Ba4PdO6 in R-3c, No. 167, 300 K | ML-r2SCAN | lattice contribution to the thermal conductivity with 100 nm grains 2.15 W/m·K
Rb3Hg2Cl2F5 in I4/mmm, No. 139 | ML-r²SCAN+rVV10 shifted to the HSE06 gap | direct-transition absorption onset at α = 1 × 10⁴ cm⁻¹ 4.43 eV